AgNbO3/SrTiO3 on SrZr0.25Ti0.75O3(001) | an ML model of a dielectric-dependent hybrid with spin–orbit coupling (remark: this method failed a lab check) | hole barrier from the first layer into the second 0.5 eV
LaAl0.75Sc0.25O3/KTaO3 on Sr0.5Pb0.5Zr0.25Ge0.75O3(001) | an ML model of a dielectric-dependent hybrid with spin–orbit coupling (remark: this method failed a lab check) | hole barrier from the first layer into the second 0.2 eV
junction between Ca0.5Pb0.5TiO3 and strontium hafnate on a (001) LSAT substrate | an ML model of a dielectric-dependent hybrid with spin–orbit coupling (remark: this method failed a lab check) | hole barrier from the first layer into the second 1.8 eV
junction between β-Al1.5In0.5O3 and β-Al1.25In0.25Ga0.5O3 on a (−201) β-Ga2O3 substrate | an ML model of a dielectric-dependent hybrid with spin–orbit coupling (remark: this method failed a lab check) | hole barrier from the first layer into the second 0.1 eV
junction between strontium stannate and lanthanum scandate on a (001) LSAT substrate | an ML model of a dielectric-dependent hybrid with spin–orbit coupling (remark: this method failed a lab check) | hole barrier from the first layer into the second -0.9 eV
junction between lead hafnate and LaAl0.75Lu0.25O3 on a (001) CaSnO3 substrate | an ML model of a dielectric-dependent hybrid with spin–orbit coupling (remark: this method failed a lab check) | hole barrier from the first layer into the second 0.6 eV
junction between β-In0.25Ga1.75O3 and β-Al0.75In0.5Ga0.75O3 on a (010) β-Al1.5Ga0.5O3 substrate | an ML model of a dielectric-dependent hybrid with spin–orbit coupling (remark: this method failed a lab check) | hole barrier from the first layer into the second -0.1 eV
junction between β-Al0.75Ga1.25O3 and β-Al1.25In0.5Ga0.25O3 on a (−201) β-Al1.5Ga0.5O3 substrate | an ML model of a dielectric-dependent hybrid with spin–orbit coupling (remark: this method failed a lab check) | hole barrier from the first layer into the second -0.3 eV